These calculated values have been blurred a little, so none is exact

compound & space group & system & method & remark & result \\
\hline
4H-SiC & P63mc & Ge_Si-Sc_Si pair & approximate HSE06 & at or just beyond a band edge in HSE06 & +1/0 charge-state transition energy above the VBM 0.2 eV \\
diamond & - & 1NN complex of the B_C substitutional defect with Al on the C sublattice & approximate HSE06 & - & 0/-1 ionization level above the VBM 2.58 eV \\